Values estimated by a neural network for real and hypothetical materials (not first-principles results).

[ML-HSE06] Al2Te3 (space group No. 109), I incorporated on the Te sublattice (I(Te)) (remark: further charges may be stable): transition level below conduction band (+1/0) = 0.6 eV
[ML-HSE06] Ca4As2O (space group No. 139), antisite O on the As sublattice (O(As)) (remark: further charges may be stable): transition level below conduction band (+1/0) = 0.4 eV